Estimates, from a fitted model

# ML-estimated band gap [eV]; ML-estimated volume per atom [Å³ per atom]; ML-estimated Debye temperature [K]; ML-estimated formation energy [eV/atom]; ML-estimated rigidity [GPa]
Bi2Sn2O7: 2.85, 13.36, 410, -1.66, 78
MgTiS3: 1.32, 18.94, 390, -1.51, 35
SrCaTe0.1S0.9O: 3.93, 20.8, 350, -2.78, 39
Cl11Hg5K: 3.87, 27.7, 120, -0.94, 6.6
AuNaPSe3 [C2/m]: 2.02, 24.9, 150, -0.44, 10
Cs3CuAs4Se8: 1.33, 31.6, 150, -0.60, 9
Cd2Si0.97Ge0.03O4: 3.92, 12.46, 380, -2.15, 43
Br3CsPd: 1.85, 33.0, 120, -1.16, 6.0
DyRbSrTe3: 2.31, 36.9, 170, -1.67, 16
In0.9Ga0.1As0.28Sb0.72: 0.22, 31.9, 220, -0.18, 24
Al0.55Cd0.45Sb0.45Te0.55: 1.83, 30.7, 200, -0.40, 21
Zn3Pt0.97Mn0.03O8B2: 2.51, 10.30, 430, -1.90, 53
BaBiClS2 [I4/mmm]: 1.60, 28.6, 190, -1.51, 18
InRbSe1.89Te0.11 [I-42d]: 2.31, 32.7, 160, -1.03, 11
Li4.75Al0.25TeO6: 4.72, 9.07, 590, -2.11, 55
BaPr2Se4: 2.13, 28.6, 220, -2.25, 28
BiOCl0.1Br0.9: 2.75, 20.6, 170, -1.20, 23
Cu0.3Be2.7Al2Si6O18: 5.99, 11.74, 760, -3.13, 71
Ce0.2Ho0.8ClO: 3.37, 17.32, 320, -3.50, 44
Ga2Mn0.73Se4Zn0.27: 2.48, 24.6, 240, -0.79, 22
AlAs0.8P0.2 [F-43m]: 2.13, 22.2, 410, -0.65, 44
P0.31As0.69: 0.22, 21.4, 260, 0.00, 25
Cd0.37Ge0.63O2: 3.73, 11.71, 440, -1.62, 55
KTb0.98Er0.02Se4: 1.67, 27.4, 210, -1.33, 19